Machine-learning estimates, not calculations

{"compound": "HfZrO4", "space_group": "Pc", "system": "Sr on Zr's site next to Sr on Zr's site, an ordered alloy", "method": "ML-estimated HSE", "remark": "shallow levels aren't counted", "(4-/2-) level relative to the valence band maximum [eV]": 1.71}
{"compound": "4H-SiC", "system": "Se on the Si site neighboring Mg on the Si site", "method": "ML-predicted HSE", "remark": "shallow levels aren't counted", "acceptor ionization energy (1-/0) [eV]": 2.75}
{"compound": "monoclinic HfO2", "space_group": "P21/c", "system": "K interstitial neighboring Ta on the Hf site", "method": "surrogate HSE", "binding energy of the complex (neutral pair from neutral constituents, isolated defects minus complex) [eV]": 0.94}
{"compound": "zincblende ZnTe", "system": "interstitial Br (Br_i) diffusion, q=+1", "method": "estimated r²SCAN", "migration barrier [eV]": 0.66}
{"compound": "InGaZnO4", "space_group": "P2/m", "system": "Ta on the In site neighboring La on the Zn site, ordered alloy phase", "method": "surrogate HSE", "binding energy of the complex (La_Zn^• + Ta_In^•• ⇌ (La_Zn–Ta_In)^•••, isolated defects minus complex) [eV]": -0.34}
{"compound": "hexagonal La2O3", "space_group": "P-3m1", "system": "H interstitial neighboring Mg on the La site", "method": "estimated HSE", "binding energy of the complex (Mg_La^× + H_i^• ⇌ (Mg_La–H_i)^•, isolated defects minus complex) [eV]": 0.54}
{"compound": "YOF", "space_group": "R-3m", "system": "Ti migration by the interstitial mechanism, rhombohedral, charge +2", "method": "estimated r²SCAN", "migration barrier [eV]": 1.74}
{"compound": "zincblende BAs", "system": "interstitial H (H_i) diffusion, q=+1", "method": "ML-r²SCAN", "migration barrier [eV]": 0.64}